formula, symmetry, system, method, E_surf [J/m²]
BaPO2N, I4/mcm, (103) surface, ML-r2SCAN, 0.61
Mg6Mn16Be7, Fm-3m, (111) surface, ML-PBEsol, 2.10
MgNb₃Zn₃WN₃O₉ (111̄) surface, C2, -, ML-r2SCAN+rVV10, 1.44
KAl₂SbO₆ (100) surface, P2/m, -, ML-r2SCAN+U, 0.51
Zn₃Re₄O₁₇ (zinc rhenium oxide), P3̄m1, (101̄2)-oriented surface, ML-r2SCAN, 0.23
Pd₂AuZn intermetallic, P4/mmm, (102)-oriented surface, ML-r2SCAN, 1.29
CaAl₂Si₂ (calcium aluminum silicide), P3̄m1, (0001)-oriented surface, ML-r2SCAN, 0.89
YSnGe (yttrium tin germanide), Cmcm, (101)-oriented surface, ML-r2SCAN+rVV10, 1.05